Estimated by a model fitted to DFT

formula & theory & remark & result \\
\hline
R3m indium monoselenide (0001) covered by P4_2/nmc Nb4O5(201) & ML-r²SCAN+rVV10 & this method failed a lab check: work of separation & interface separation energy 0.72 J/m2 \\
Pm-3m potassium tantalate (100) covered by Fm-3m Co2FeSi(100) & ML-r²SCAN+rVV10 & this method failed a lab check: work of separation & interface separation energy 1.51 J/m2 \\
Fm-3m cesium hydride (110) covered by C2/m barium bismuthate (111) & ML-r²SCAN+rVV10 & - & interface separation energy 0.87 J/m2 \\
titanium(0001) bonded to Si-ended W5Si3-type pentamolybdenum trisilicide (110) & ML-r²SCAN+rVV10 & this method has passed no lab check, and failed one on pairs that react & work of interfacial separation per unit area 4.65 J/m2 \\
R-3m LiPb(01-12) covered by P6_3/mcm Y5Si3(10-10) & ML-r²SCAN+rVV10 & - & interface separation energy 1.76 J/m2 \\
La(111) on NaTaO3(010) (orthorhombic perovskite structure) & ML-r²SCAN+rVV10 & this method failed a lab check: a work of adhesion's change between two substrates & work of interfacial separation per unit area 1.15 J/m2 \\
Fm-3m Rb2Se(111) on Cmc21 Si2N2O(010) & ML-r²SCAN+rVV10 & - & interface separation energy 0.86 J/m2 \\
P2_13 ruthenium monosilicide (100) covered by Pm-3m MgAg(110) & ML-r²SCAN+rVV10 & this method failed a lab check: work of separation & interface separation energy 2.63 J/m2 \\